These calculated values have been blurred a little, so none is exact

With approximate HSE06, we obtain for a pair made of hafnium-site silicon and hafnium-site yttrium (Si_Hf–Y_Hf) in m-HfO₂ (remark: the host may rearrange around Si_Hf–Y_Hf(+1)) a transition level above valence band (+1/0) of 0.25 eV.
With approximate HSE06, we obtain for a pair made of silicon-site germanium and an oxygen vacancy (Ge_Si–V_O) in alpha-quartz SiO₂ (space group No. 154) a binding energy (positive if they attract) (Ge_Si(0) + v_O(0) → Ge_Si–v_O(0)) of 1.17 eV.
With approximate HSE06, we obtain for a pair made of indium-site gallium and an indium vacancy (Ga_In–V_In) in cubic In₂O₃ a binding energy (positive if they attract) (Fermi level at the conduction band's bottom) of 0.12 eV.
With approximate HSE06, we obtain for Sn on Ga's site next to a vacancy of N in wurtzite GaN (space group P63mc) a binding energy (positive if they attract) (Fermi level at the valence band's top) of -0.81 eV.
With approximate HSE06, we obtain for a zinc divacancy (V_Zn–V_Zn) in zinc-blende ZnSe (remark: v_Zn–v_Zn(0) can rearrange into a lower defect; the host may rearrange around v_Zn–v_Zn(0); v_Zn–v_Zn can rearrange into a lower defect) a binding energy (positive if they attract) (v_Zn(0) + v_Zn(0) → v_Zn–v_Zn(0)) of 1.7 eV.
Calculations on C on Si's site next to N on C's site in 4H-SiC (space group P63mc) with approximate HSE06 yield a binding energy (positive if they attract) (between neutral defects) of 1.14 eV.
With approximate HSE06, we obtain for F on O's site next to interstitial O in HfZrO4 (space group Pc) (an ordered alloy) (remark: F_O–O_i(-1) has rearranged away from the named sites; the host may rearrange around F_O–O_i(-3)) a transition level above valence band (-1/-3) of 5.74 eV.
Calculations on a copper divacancy (V_Cu–V_Cu) in cuprite Cu₂O with approximate HSE06 (remark: the host may rearrange around v_Cu–v_Cu(-1)) yield a transition level above valence band (0/-1) of 0.2 eV.
Calculations on migration of the bromine interstitial in MgO (space group No. 225) (rock-salt, charge state -1) with approximate r2SCAN yield a migration barrier (in all three dimensions) of 1.64 eV.
Calculations on a pair made of gallium-site magnesium and interstitial gallium (Mg_Ga–Gaᵢ) in β-Ga₂O₃ with approximate HSE06 yield a binding energy (positive if they attract) (Mg_Ga(-1) + Ga_i(+1) → Mg_Ga–Ga_i(0)) of 0.23 eV.
With approximate HSE06, we obtain for a pair made of aluminum-site hafnium and nitrogen-site oxygen (Hf_Al–O_N) in wurtzite AlN a transition level above valence band (+2/+1) of 4.24 eV.
Calculations on an oxygen divacancy (V_O–V_O) in α-Al₂O₃ with approximate HSE06 yield a binding energy (positive if they attract) (between neutral defects) of 0.37 eV.
With approximate HSE06, we obtain for an oxygen–scandium divacancy (V_O–V_Sc) in cubic Sc₂O₃ a binding energy (positive if they attract) (Fermi level at the conduction band's bottom) of -0.23 eV.
With approximate r2SCAN, we obtain for vacancy-assisted diffusion of substitutional sulfur on oxygen sites in HfSiO₄ (space group No. 141) (zircon-type, charge state +2) a migration barrier (in all three dimensions) of 2.37 eV.
Calculations on a pair made of indium on a lattice site and a lithium interstitial (In_Ge–Liᵢ) in diamond-cubic Ge with approximate HSE06 yield a binding energy (positive if they attract) (In_Ge(-1) + Li_i(+1) → In_Ge–Li_i(0)) of 0.39 eV.
With approximate HSE06, we obtain for a pair made of oxygen-site nitrogen and an oxygen vacancy (N_O–V_O) in rutile GeO₂ (space group No. 136) a binding energy (positive if they attract) (N_O(-1) + v_O(+2) → N_O–v_O(+1)) of 1.41 eV.
With approximate HSE06, we obtain for a pair made of sulfur-site phosphorus and sulfur-site phosphorus (P_S–P_S) in 2H-MoS₂ (remark: P_S–P_S(0) has its parts in two layers; P_S–P_S(-1) has its parts in two layers) a transition level above valence band (0/-1) of -0.07 eV.
With approximate HSE06, we obtain for a pair made of sulfur on a lattice site and sulfur on a lattice site (S_Si–S_Si) in diamond cubic Si a binding energy (positive if they attract) (between neutral defects) of 2.35 eV.
With approximate HSE06, we obtain for a pair made of oxygen-site nitrogen and an oxygen vacancy (N_O–V_O) in A-La₂O₃ (remark: N_O–v_O(+7) has rearranged away from the named sites; N_O–v_O(+7) may not be converged; the host may rearrange around N_O(+5); N_O(+5) may not be converged; a level of N_O–v_O may be missing) a binding energy (positive if they attract) (N_O(+5) + v_O(+2) → N_O–v_O(+7)) of -0.94 eV.
Calculations on migration of the vanadium interstitial in ZnS (space group No. 216) (zinc-blende, charge state +2, unpaired electrons: 3) with approximate r2SCAN (remark: By the program's test, r2SCAN's top is a crossing of two electronic states, and not a smooth saddle) yield a migration barrier (in all three dimensions) of 2.22 eV.
With approximate HSE06, we obtain for vacancy-assisted diffusion of substitutional chlorine on oxygen sites in SrTiO₃ (space group No. 140) (tetragonal, charge state +3) (remark: The guest and the vacancy have formal charges of one sign, so they may repel, and be kept together only by the definition) a migration barrier (in all three dimensions) of 0.28 eV.
Calculations on migration of the hafnium interstitial in Si₃N₄ (space group No. 176) (β-phase, charge state +2, unpaired electrons: 2) with approximate r2SCAN yield a migration barrier (along [0 0 1]) of 0.81 eV.
Calculations on vacancy-assisted diffusion of substitutional fluorine on oxygen sites in Y₂O₃ (space group No. 206) (bixbyite, charge state +3) with approximate r2SCAN (remark: The guest and the vacancy have formal charges of one sign, so they may repel, and be kept together only by the definition) yield a migration barrier (in all three dimensions) of 1.45 eV.
With approximate HSE06, we obtain for P on Te's site next to interstitial H in ZnTe (space group F-43m) a binding energy (positive if they attract) (Fermi level at mid-gap) of 1.48 eV.